crystal & method & remark & predicted optical band gap E$_g$ from the Tauc plot [eV] \\
\hline
melt-quenched amorphous Al$_{0.56}$W$_{0.27}$Pb$_{0.17}$O$_{1.82}$ & ML-r²SCAN with HSE06's shift & a learned potential made the glass; this method failed a lab check & 4.17 \\
melt-quenched amorphous B$_{0.68}$Al$_{0.32}$O$_{1.5}$ & ML-r²SCAN with HSE06's shift & a learned potential made the glass; this method failed a lab check & 7.17 \\
melt-quenched amorphous Al$_{0.44}$Nb$_{0.33}$Si$_{0.23}$O$_{1.945}$ & ML-r²SCAN with HSE06's shift & a learned potential made the glass; this method failed a lab check & 4.51 \\
melt-quenched amorphous Zr$_{0.74}$Ti$_{0.2}$Sr$_{0.06}$O$_{1.94}$ & ML-r²SCAN with HSE06's shift & a learned potential made the glass; this method failed a lab check & 4.48 \\
amorphous Sr20Ga8Se72 & ML-r²SCAN with HSE06's shift & a learned potential made the glass; this method failed a lab check & 1.73 \\
melt-quenched amorphous Zr$_{0.66}$Sr$_{0.34}$O$_{1.66}$ & ML-r²SCAN with HSE06's shift & a learned potential made the glass; this method failed a lab check & 5.27 \\
melt-quenched amorphous SiCaO$_x$N$_y$ (Si:Ca = 77:23, O:N = 44:56) & ML-r²SCAN with HSE06's shift & a learned potential made the glass; this method failed a lab check & 5.01 \\
amorphous Zr69Al16La15 oxynitride with 24% N & ML-r²SCAN with HSE06's shift & a learned potential made the glass; this method failed a lab check & 3.64 \\